γ-Bi2MoO6 / ML-r²SCAN / ion-clamped dielectric constant (r²SCAN) 5.75
Hf2NiPdSi2 (space group I-42d) / ML-r²SCAN / electronic part of the relative permittivity (ε_el) 19.3
Ba2SrHf3As6O24 (space group P-3) / ML-r²SCAN / electronic part of the relative permittivity (ε_el) 3.06
NaYO2 (space group P21/c) / ML-r²SCAN / electronic part of the relative permittivity (ε_el) 3.24
Ac3Cr2MoO12 (space group P-1) / ML-HSE06 / electronic part of the relative permittivity (ε_el) 4.39
MgInGaGeN4 (space group Pc) / ML-r2SCANh / electronic part of the relative permittivity (ε_el) 5.13
Sn3As2S6 (space group P-3) / ML-r²SCAN / ion-clamped dielectric constant (r²SCAN) 10.7
NaHf2Cu2F17 (space group P-1) / ML-HSE06 / electronic part of the relative permittivity (ε_el) 2.78
Sr2Li6CaMg4Te10 (space group P-1) / ML-r2SCAN and r2SCAN+rVV10 / electronic part of the relative permittivity (ε_el) 5.33
MgMnGePF5 (space group P2/m) / ML-r²SCAN / electronic part of the relative permittivity (ε_el) 3.55
BaGaAlO4 (space group P1) / ML-HSE06 / electronic part of the relative permittivity (ε_el) 2.90
Sc3BeCrS7 (space group P63) / ML-r2SCAN and HSE06 / electronic part of the relative permittivity (ε_el) 7.31
LiSi3BO8 (space group P-1) / ML-PBE0 / electronic part of the relative permittivity (ε_el) 2.36
Nd2Ge3O9 (space group P-1) / ML-r²SCAN / electronic part of the relative permittivity (ε_el) 3.81
NiWO3F2 (space group Cmcm) / ML-HSE06 / electronic part of the relative permittivity (ε_el) 3.46
MnAlNbO5 (space group P-1) / ML-HSE06 / electronic part of the relative permittivity (ε_el) 3.98
Ga3O4F (space group C2/m) / ML-r²SCAN / electronic part of the relative permittivity (ε_el) 3.38
Li4Sc3Zr7Ir8Cu3Cd6Sb4 (space group P2) / ML-r²SCAN / ion-clamped dielectric constant (r²SCAN) 18.4
CoCu2Ni2Au4Se3O18 (space group P1) / ML-r2SCAN+U and HSE06 / electronic part of the relative permittivity (ε_el) 4.49
In4AgSbIr2Se2S6 (space group C2/m) / ML-r²SCAN / ion-clamped dielectric constant (r²SCAN) 12.2
Rb3BeH5 (space group P312) / ML-HSE06 / electronic part of the relative permittivity (ε_el) 2.54
Ag2TiO3 (space group P212121) / ML-HSE06 / electronic part of the relative permittivity (ε_el) 4.94
AgLaMgMoO6 (space group C2/m) / ML-HSE06 / electronic part of the relative permittivity (ε_el) 4.70
BaCdPdO3 (space group C2/m) / ML-HSE06 / electronic part of the relative permittivity (ε_el) 5.04